ML estimates for materials that may not exist (not first-principles results)

compound, theory, remark, CBO (barrier for electrons) [eV]
film of Ti0.7Al0.3O1.59N0.18 on ML MoTe2, ML-r²SCAN with hybrid band edges, a learned potential made the glass; this method failed a lab check, 0.10
film of Si0.9Ta0.1O1.25N0.53 on GaN, ML-r²SCAN with hybrid band edges, a learned potential made the glass; this method failed a lab check, 2.68
amorphous Nb1O1.82N0.45 on SiGe3, ML-r²SCAN with hybrid band edges, a learned potential made the glass; this method failed a lab check, 0.40
film of GexHf1−xO2 (x = 0.9) on Si, ML-r²SCAN with hybrid band edges, a learned potential made the glass; this method failed a lab check, 0.74